Surrogate-model predictions

## LiPb(10$\bar{1}$1) [R$\bar{3}$m] on top of Fe$_{3}$Al$_{2}$Si$_{4}$(001) [Cmcm]
ML-estimated r2SCAN+rVV10 results
work per unit area to separate the interface into two free surfaces: 1.85 J m⁻²

## I4/mmm In(110) on F-43m NiMnSb(110)
ML-estimated r2SCAN+rVV10 results
work per unit area to separate the interface into two free surfaces: 1.53 J m⁻²